compound, symmetry, functional, vibrational free energy at 50 K [meV atom⁻¹]
MgHgS2, Cm, ML-DFT-r2SCAN, 35
B3Pd, No. 59, ML-DFT-r2SCAN, 92
Ca3NbO6, No. 36, ML-DFT-r2SCAN, 59
Zn2Ba2S6, No. 12, ML-r²SCAN+rVV10, 33
Ac2SiO4Te, No. 57, ML-DFT-r2SCAN, 61
AlSnN, No. 31, ML-DFT-r2SCAN, 63
BaSbCo2O5, P1, ML-r²SCAN+U, 55
magnesium chromate (MgCrO4), No. 63, ML-DFT-r2SCAN, 81
PbMnGeO4, No. 62, ML-r²SCAN+U, 58
Hf5Pb3O, No. 193, ML-DFT-r2SCAN, 23
Ti3Co20Ga6, No. 225, ML-DFT-r2SCAN, 38
Fe7Pt, No. 229, ML-DFT-r2SCAN, 39
LaPtSc, No. 62, ML-DFT-r2SCAN, 20
dimanganese nitride (Mn2N), No. 162, ML-DFT-r2SCAN, 52
Na3In2V3O12, No. 230, ML-DFT-r2SCAN, 67
Ba(NH3)2Br2, No. 166, ML-r²SCAN+rVV10, 183
V2PS10, P21212, ML-r²SCAN+rVV10, 52
FeCu8Rh7S16, No. 22, ML-DFT-r2SCAN, 42
H2MgO4, No. 91, ML-r²SCAN+U, 150
C8H16Au2N8Zn, No. 12, ML-r²SCAN+rVV10, 205
Ba2Sr2MnCo3F18, No. 11, ML-r²SCAN+rVV10, 45
Sr3NiMnO6, No. 15, ML-r²SCAN+U, 57
NaLaO2, Pm, ML-DFT-r2SCAN, 45
MgFeGaO4, No. 74, ML-r²SCAN+U, 72